Estimated by a model fitted to DFT

Cl substituting for Si in the first coordination shell of one Mn atom in place of a host C atom in 4H-SiC was studied in ML-predicted HSE06 (remark: shallow levels aren't counted), where its -1/-2 level, VBM-referenced equals 2.79 eV. The Sb-on-Zn substitution paired with one N atom in place of a host O atom at nearest-neighbour distance in crystalline InGaZnO4, with Ga and Zn ordered in rows was studied in estimated HSE06 (remark: shallow levels aren't counted), where its ε(+2/+1) above the valence band maximum equals 2.4 eV. Gallium replacing a zinc atom paired with lanthanum in place of one zinc atom in zinc-blende ZnS [F-43m] was studied in ML-predicted HSE06 (remark: shallow levels aren't counted), where its location of ε(+2/0) above the valence band edge equals 2.65 eV. Interstitial Ni next to an extra, interstitial Ni atom in zinc-blende InP [F-43m] was studied in ML-estimated HSE06 (remark: shallow levels aren't counted), where its ε(+1/0) referenced to the valence band edge equals 0.41 eV. Within surrogate HSE06, a Te_i interstitial beside substitutional Mg on the Zn sublattice in zinc-blende ZnTe (remark: shallow levels aren't counted) is found to have a thermodynamic charge transition level (+1/0) from the valence band of 0.27 eV. Within ML-estimated HSE06, a complex of a magnesium atom occupying a tin site and a Fe_i interstitial in rutile SnO2 (remark: shallow levels aren't counted) is found to have a ε(+2/+1) above the valence band maximum of 0.39 eV. The 1NN complex of an extra Cu atom between lattice sites with an empty Hf lattice site in monoclinic HfO2 [P21/c] was studied in ML-estimated HSE06 (remark: shallow levels aren't counted), where its transition level above valence band (+1/-1) equals 1.42 eV. Within ML-HSE06, gold on the germanium site paired with zinc replacing a germanium atom in germanium (remark: shallow levels aren't counted) is found to have a ε(-2/-3) referenced to the valence band edge of 0.72 eV. A complex of O at a site normally held by As and Ti substituting for Ga at nearest-neighbour separation in zinc-blende GaAs [F-43m] was studied in estimated HSE06 (remark: shallow levels aren't counted), where its position of the +1/0 level above the VBM equals 0.63 eV. Ge on Ca's site next to a vacancy of Ca in fluorite CaF2 was studied in estimated HSE06 (remark: shallow levels aren't counted), where its +2/+1 charge-state transition energy above the VBM equals 1.02 eV. Within ML-predicted HSE06, Re on the Zr site paired with interstitial Na in monoclinic ZrO2 [P21/c] (remark: shallow levels aren't counted) is found to have a position of the 0/-1 level above the VBM of 4.5 eV. The 1NN complex of Mg occupying one Si site with a single Fe interstitial in α-quartz SiO2 was studied in estimated HSE06 (remark: shallow levels aren't counted), where its transition level for +1/0 relative to the VBM equals 2.46 eV.